A fitted model's guesses for known or invented materials:

junction between In$_{0.125}$Ga$_{0.875}$As$_{0.625}$Sb$_{0.375}$ and In$_{0.4375}$Ga$_{0.5625}$Sb, (001) orientation, at the in-plane lattice constant of In$_{0.4375}$Al$_{0.5625}$Sb
functional: ML-HSE06+SOC
remark: this method failed a lab check
electron barrier from In$_{0.125}$Ga$_{0.875}$As$_{0.625}$Sb$_{0.375}$ into In$_{0.4375}$Ga$_{0.5625}$Sb: 0.52 eV

junction between In$_{0.75}$Ga$_{0.25}$As and GaSb, (001) orientation, at the in-plane lattice constant of InAs
functional: ML-HSE06+SOC
remark: this method failed a lab check
electron barrier from In$_{0.75}$Ga$_{0.25}$As into GaSb: 0.90 eV

GaAs0.9375P0.0625/GaAs on InP(001)
functional: ML-HSE06+SOC
remark: this method failed a lab check
electron barrier from GaAs$_{0.9375}$P$_{0.0625}$ into GaAs: -0.02 eV

junction between Cd$_{0.625}$Mg$_{0.375}$Te and Hg$_{0.5}$Cd$_{0.5}$S$_{0.125}$Te$_{0.875}$, (001) orientation, at the in-plane lattice constant of CdTe
functional: ML-HSE06+SOC
remark: this method failed a lab check
electron barrier from Cd$_{0.625}$Mg$_{0.375}$Te into Hg$_{0.5}$Cd$_{0.5}$S$_{0.125}$Te$_{0.875}$: -1.06 eV

junction between AlAs and Al$_{0.1875}$Ga$_{0.8125}$P$_{0.875}$Sb$_{0.125}$, (001) orientation, at the in-plane lattice constant of GaP
functional: ML-HSE06+SOC
remark: this method failed a lab check
electron barrier from AlAs into Al$_{0.1875}$Ga$_{0.8125}$P$_{0.875}$Sb$_{0.125}$: 0.34 eV

junction between Si$_{0.84375}$Ge$_{0.15625}$ and InN, (001) orientation, at the in-plane lattice constant of Si$_{0.75}$Ge$_{0.25}$
functional: ML-HSE06+SOC
remark: this method failed a lab check
electron barrier from Si$_{0.84375}$Ge$_{0.15625}$ into InN: -0.57 eV

junction between GaSb and Al$_{0.625}$Ga$_{0.375}$As$_{0.875}$P$_{0.125}$, (110) orientation, at the in-plane lattice constant of GaAs
functional: ML-HSE06+SOC
remark: this method failed a lab check
electron barrier from GaSb into Al$_{0.625}$Ga$_{0.375}$As$_{0.875}$P$_{0.125}$: 0.31 eV

In0.0625Al0.6875Ga0.25Sb/AlAs on InAs(001)
functional: ML-HSE06+SOC
remark: this method failed a lab check
electron barrier from In$_{0.0625}$Al$_{0.6875}$Ga$_{0.25}$Sb into AlAs: -0.61 eV